Q: What does ML-PBEsol give for SrLa2MgAlZn2 (P1)?
A: The estimated E_g is 0.0 eV.